β-Ga2O3/β-(AlxGa1−x)2O3 (x = 0.75) heterostructure, (001) orientation, at the in-plane lattice constant of β-Al1.5In0.5O3 by an ML model of a dielectric-dependent hybrid + spin-orbit coupling (remark: this method failed a lab check) -> CBM of β-Al1.5Ga0.5O3 relative to β-Ga2O3 1.3 eV
P42/mnm TaO2(100) on Cm ScAl3N4(010) [wurtzite (11-20)], fit 2 by ML-r²SCAN+rVV10 (remark: this method failed a lab check) -> work of interfacial separation 2.2 J/m2